According to ML-r2SCAN+rVV10, the (01-12) trigonal AcSn2Se2 surface (P-3m1) has a surface formation energy of 0.48 J/m2.